Approximate values from a learned model for real and hypothetical materials:

When CdS0.5625Se0.4375/In0.3125Al0.25Ga0.4375As0.75Sb0.25 on In0.25Al0.75Sb(001) is calculated with ML-HSE06 with spin–orbit coupling (remark: this method failed a lab check), the ΔE_v (CdS0.5625Se0.4375 relative to In0.3125Al0.25Ga0.4375As0.75Sb0.25) is -1.2 eV.